Estimates, from a fitted model

For each compound: ML-estimated Debye characteristic temperature [K]; ML-estimated volume per atom [Å³]; ML-estimated formation enthalpy [eV/atom]; ML-estimated bulk modulus [GPa]; ML-estimated thermal conductivity [W/(cm K)]
Bi2GeS5, 214, 24.0, -0.38, 35.4, 0.008
LuFe3B1.2La0.8, 327, 15.10, -0.28, 119, 0.049
In0.16Ni2Ti2.84, 402, 14.49, -0.34, 152, 0.058
YAu2, 234, 20.3, -0.81, 109, 0.55
BaNi2, 177, 20.0, -0.06, 60, 0.11
ScSn5Co, 260, 22.0, -0.34, 81, 0.17
LiLuGe, 327, 18.97, -0.75, 70, 0.031
N8Ce7Ge10 (Cmmm, no. 65), 356, 17.44, -1.03, 107, 0.068